Per our discussion, K1.75Rb0.25Ni2S3O12 has an ML-estimated refractive index n of 1.61.